Surrogate-model predictions for known or invented materials (not calculations).

Task: estimate the ML-r²SCAN result for rhombohedral InF₃ (R3̄c, rhombohedral) (T/K = 300).
Answer: median heat-carrier lifetime 5 ps

Task: estimate the ML-r²SCAN+rVV10 result for rhombohedral Mg₂As₂S₆ (R3̄, rhombohedral) (T/K = 300).
Answer: median heat-carrier lifetime 15 ps